Estimates, from a fitted model

Columns: ML-estimated high-frequency permittivity; ML-estimated heat of formation [eV/atom]
Sm2Eu2SeS4O17, 3.2, -2.5
GaH, 6.7, 0.00
ZnP, 13, -0.30
Sn2Sb2Te4Se, 37, -0.27
HoHgAsS, 10, -1.1
Na2Nb4Se11, 11, -0.9
DyLuSe3 (Pnma), 7.2, -2.1
MnBi0.1Sb1.9Te4, 30, -0.25
Rb6Mn4TeS6, 4.0, -1.3
CuH2, 6.5, 0.13
Y3BiO6, 4.3, -3.2
Zn0.46Hg0.54Se, 9, -0.51
LiScTa2O7, 4.3, -3.2
SeS3, 5.5, 0.00
Rb3Ba2AlIrO7, 3.6, -2.2
Mn2VO4, 4.9, -2.3
Rb2Al2P0.08B1.92O7, 2.3, -2.9
Eu0.25Sr0.75MnO3, 6.4, -2.6
Sr7SnN6, 5.4, -0.78
cesium zinc trifluoride, 2.2, -2.9
NdIS, 5.2, -2.1
Mn7Cl16, 3.3, -1.6
BMnPO, 8.0, -1.3
LiH2, 3.1, -0.28